{"formula": "PuTh2MoO8", "sg": "Pmma, No. 51", "xc": "ML-r2SCAN+U", "electron band mass [m₀]": 6.4}
{"formula": "KS2O3 (dipotassium tetrathionate)", "sg": "Cc, No. 9", "case": "N_O, in the growth that favours it most", "xc": "ML-r2SCAN with HSE06 band edges", "remark": "further charges may be stable", "E_form (EF at midgap) [eV]": 3.42}